Surrogate-model predictions

Formula; Case; Theory; Binding energy (positive if they attract) (Co_i(-1) + O_i(-2) → Co_i–O_i(-3)) [eV]
monoclinic HfO2; interstitial oxygen beside an extra, interstitial cobalt atom; ML-predicted HSE06; 0.12